About these data: all values are estimated by a machine-learned model of the named method and are neither calculated nor measured. Some random noise has been added.

Question: For interstitial Fe complexed with In-site Ni in InP (indium phosphide), what is the binding energy of the complex (energy released on pairing) for neutral pair from neutral constituents in estimated hybrid DFT (HSE06)? Answer: about 1.21 eV.
Next is Ag on Si's site next to Ge on N's site in Si2N2O (Cmc21), where estimated hybrid DFT (HSE06) puts the binding energy (positive if they attract) (between neutral defects) at 6.3 eV.
According to estimated hybrid DFT (HSE06), the pairing energy (neutral defects, energy cost of separating the pair) for a vacancy on the B sublattice complexed with Ti at an interstitial site (V_{B}–Tiᵢ) in cubic boron monoarsenide equals about 3.7 eV.
The short answer is that the estimated hybrid DFT (HSE06) binding energy (positive if they attract) (between neutral defects) for the Y–N complex (Y_{C}–Nᵢ) in diamond (C) is about 3.0 eV.
Q: What is the estimated hybrid DFT (HSE06) E_bind for neutral defects (isolated defects minus complex) for a vacancy of Hf next to Bi on Zr's site in HfZrO4 (Pc, an ordered alloy)? A: 3.0 eV.
Evaluating the binding energy (positive if they attract) (between neutral defects) for Cr_i-Mo_i in rutile titanium dioxide with estimated hybrid DFT (HSE06) gives 0.66 eV.
For the E_bind for neutral defects (> 0 is attractive) for a nearest-neighbor Ta(Zn)–Pt(Zn) pair in zincblende zinc monoselenide, the estimated hybrid DFT (HSE06) value is 2.52 eV.
Modelling O in an interstitial position paired with a Fe atom occupying a W lattice site in tungstenite (tungsten disulfide) (P6_3/mmc, #194) with estimated hybrid DFT (HSE06), one finds that the complex binding energy (neutral defects, energy released on pairing) is 0.8 eV.
We report the estimated hybrid DFT (HSE06) E_bind (> 0 is attractive) for neutral defects for the complex formed by interstitial N and substitutional Nb on the Zn site (Nᵢ–Nb(Zn)) in cubic ZnTe as 3.97 eV.
The E_bind for neutral defects (energy released on pairing) obtained with estimated hybrid DFT (HSE06) for a vanadium substitutional on Si paired with a Zn interstitial defect in sinoite (Si2N2O) is 1.65 eV.
Result for Fe(i)–Zn(i) in ordered Hf0.5Zr0.5O2 (Pc, an ordered alloy), estimated hybrid DFT (HSE06) level, binding energy Eb for neutral defects (positive = bound): 0.2 eV.
